formula  theory  remark  Schottky barrier height for electrons [eV]
AuGa on Si(111)  ML-r2SCAN with HSE06 band edges  this method failed a lab check  0.74
6H-SiC(0001) with a Dy overlayer  ML-r2SCAN with HSE06 band edges  this method failed a lab check; 4f levels left out  0.93
SrSi on Ge(110)  ML-r2SCAN with HSE06 band edges  this method failed a lab check  0.59
3C-SiC(001) with a Nb3Ga overlayer  ML-r2SCAN with HSE06 band edges  this method failed a lab check  0.40
HfB2 on AlGaN2(10-10)  ML-r2SCAN with HSE06 band edges  this method failed a lab check  1.67
SiGe(001) with a Mo3Si overlayer  ML-r2SCAN with HSE06 band edges  this method failed a lab check  0.67
Ge(111) with a TiPt3 overlayer  ML-r2SCAN with HSE06 band edges  this method failed a lab check  0.68
F-terminated diamond(110) with an Y2C overlayer  ML-r2SCAN with HSE06 band edges  this method failed a lab check  1.32
InGaAs2(001) with a Sc3RuC4 overlayer  ML-r2SCAN with HSE06 band edges  this method failed a lab check  -0.31
diamond(001) with a Be5Au overlayer  ML-r2SCAN with HSE06 band edges  this method failed a lab check  4.46
AlGaSb2(001) with a TiAl2 overlayer  ML-r2SCAN with HSE06 band edges  this method failed a lab check  0.44
ZnO(10-10) with a WRh3 overlayer  ML-r2SCAN with HSE06 band edges  this method failed a lab check  0.14